amorphous (Ta2O5)0.48(ZrO2)0.374(Al2O3)0.146 / ML-r2SCAN+rVV10 (remark: a learned potential made the glass) / mass per unit volume: 6.64 g/cm³
amorphous (La2O3)0.726(Al2O3)0.16(ZrO2)0.113 / ML-r2SCAN+rVV10 (remark: a learned potential made the glass) / mass per unit volume: 5.83 g/cm³
amorphous Ge20Sb57Se23 (at.%) / ML-r2SCAN+rVV10 (remark: a learned potential made the glass) / mass per unit volume: 5.68 g/cm³
amorphous (La2O3)0.706(In2O3)0.128(ZrO2)0.165 / ML-r2SCAN+rVV10 (remark: a learned potential made the glass) / mass per unit volume: 6.22 g/cm³
amorphous As10Sb49S41 (at.%) / ML-r2SCAN+rVV10 (remark: a learned potential made the glass) / mass per unit volume: 4.70 g/cm³
Fe83Co8P9 glass (at.%) / ML-r2SCAN (remark: a learned potential made the glass) / mass per unit volume: 7.48 g/cm³
amorphous Te88Hf12 oxide / ML-r2SCAN+rVV10 (remark: a learned potential made the glass) / mass per unit volume: 5.89 g/cm³
amorphous Ge44Sb15Se41 (at.%) / ML-r2SCAN+rVV10 (remark: a learned potential made the glass) / mass per unit volume: 5.05 g/cm³